Surrogate-model predictions for real and hypothetical materials.

ML HfSe₂ contacted by Td-WTe₂; ML-r2SCAN+rVV10 with HSE06 band edges (remark: this method failed a lab check); n-type barrier height: 0.2 eV
ML Bi₂Te₃ contacted by ZrTe₂; ML-r2SCAN+rVV10 with HSE06 band edges (remark: this method failed a lab check); n-type barrier height: -0.1 eV